| Formula | Functional | Remark | Young's modulus [GPa] |
|---|---|---|---|
| amorphous Pt82Ge12Ta6 oxide | ML-r²SCAN+rVV10 | a learned potential made the glass | 75 |
| glassy silicon aluminum lanthanum barium oxynitride (Al/(Si+Al+La+Ba) = 0.25, La/(Si+Al+La+Ba) = 0.07, Ba/(Si+Al+La+Ba) = 0.07, N/(N+O) = 0.2) | ML-r²SCAN+rVV10 | a learned potential made the glass | 99 |
| amorphous Ta84Ti16 oxide | ML-r²SCAN+rVV10 | a learned potential made the glass | 95 |
| amorphous B44N52Si4 at 2.116 g/cm³ | ML-r²SCAN+rVV10 | a learned potential made the glass | 153 |
| glassy Ge0.42Si0.16Te0.42 | ML-r²SCAN+rVV10 | a learned potential made the glass | 36 |
| glassy Ta0.56Ge0.33Al0.06Zn0.05O2.2 | ML-r²SCAN+rVV10 | a learned potential made the glass | 81 |
| glassy Ge0.35As0.28S0.37 | ML-r²SCAN+rVV10 | a learned potential made the glass | 33 |
| glassy Y0.32La0.24Si0.23Al0.21O1.61 | ML-r²SCAN+rVV10 | a learned potential made the glass | 95 |
| glassy La0.6Ti0.25Si0.15O1.7 | ML-r²SCAN+rVV10 | a learned potential made the glass | 85 |
| melt-quenched amorphous Fe0.48Co0.27Si0.19B0.06 | ML-r2SCAN meta-GGA | a learned potential made the glass; the modulus is about 15% above a fully relaxed glass's | 166 |
| glassy Na0.58Si0.42O1.13 | ML-r²SCAN+rVV10 | a learned potential made the glass | 48 |
| glassy Si0.61B0.28Ge0.11O1.86 | ML-r²SCAN+rVV10 | a learned potential made the glass | 49 |
| glassy B0.24P0.37N0.39 | ML-r2SCAN meta-GGA | a learned potential made the glass; the modulus is about 15% above a fully relaxed glass's | 114 |
| glassy B0.28Te0.38S0.34 | ML-r²SCAN+rVV10 | a learned potential made the glass | 21 |
| glassy La0.36Zr0.3Al0.19Hf0.15O1.73 | ML-r²SCAN+rVV10 | a learned potential made the glass | 111 |
| glassy hafnium yttrium silicon oxynitride (Y/(Hf+Y+Si) = 0.1, Si/(Hf+Y+Si) = 0.07, N/(N+O) = 0.16) | ML-r²SCAN+rVV10 | a learned potential made the glass | 147 |
| glassy Al0.5Mg0.38Si0.12O1.37 | ML-r²SCAN+rVV10 | a learned potential made the glass | 127 |
| glassy Si0.66Al0.19Sr0.15O1.76 | ML-r²SCAN+rVV10 | a learned potential made the glass | 69 |
| glassy Sn0.59Al0.41O1.79 | ML-r²SCAN+rVV10 | a learned potential made the glass | 147 |
| glassy Ga0.55Sn0.21In0.14Zn0.1O1.55 | ML-r²SCAN+rVV10 | a learned potential made the glass | 119 |
| glassy Ge0.42Sb0.34Te0.24 | ML-r²SCAN+rVV10 | a learned potential made the glass | 38 |
| amorphous Hf64Ta14Co11La11 oxide | ML-r²SCAN+rVV10 | a learned potential made the glass | 127 |
| melt-quenched amorphous Fe0.64Ti0.25Mo0.11 | ML-r2SCAN meta-GGA | a learned potential made the glass; the modulus is about 15% above a fully relaxed glass's | 127 |